monoclinic lithium molybdenum strontium oxide Li2MoSr2O6 (space group C2/m, #12) / ML-r2SCAN with spin–orbit coupling / valence spin splitting: 0.00 meV
CaYNb3Te2O11 (space group C2/c) / ML-r2SCAN with spin–orbit coupling / valence spin splitting: 0.00 meV
rhombohedral CdBaPH (space group R-3m, #166) / ML-r2SCAN with spin–orbit coupling / valence spin splitting: 0.00 meV
tetragonal cadmium beryllium selenide CdBeSe2 (space group I-42d, #122) / ML-r2SCAN with spin–orbit coupling / valence spin splitting: 0.49 meV
triclinic Sn3Zn12Y2Sb6Te15 (space group P-1, #2) / ML-r2SCAN with spin–orbit coupling / valence spin splitting: 0.00 meV
rhombohedral radium bismuth chloride Ra2BiCl (space group R-3m, #166) / ML-r2SCAN with spin–orbit coupling / valence spin splitting: 0.00 meV
rhombohedral Sr3LiSbO6 (space group R-3c, #167) / ML-r2SCAN with spin–orbit coupling / valence spin splitting: 0.00 meV
rhombohedral potassium lead tin iodide K2PbSnI6 (space group R3, #146) / ML-r2SCAN with spin–orbit coupling / valence spin splitting: 32.19 meV
cubic neodymium vanadium molybdenum oxide Nd5VMo6O28 (space group Fm-3m, #225) / ML-r2SCAN with spin–orbit coupling / valence spin splitting: 0.00 meV
orthorhombic barium zinc hydride BaZnH3 (space group Cmc21, #36) / ML-r2SCAN with spin–orbit coupling / valence spin splitting: 0.30 meV
monoclinic H11C9I2N9 (space group P21/c, #14) / ML-r2SCAN with spin–orbit coupling / valence spin splitting: 0.00 meV
C28H30MnN4O8 (space group P-1) / ML-r2SCAN with spin–orbit coupling / valence spin splitting: 0.00 meV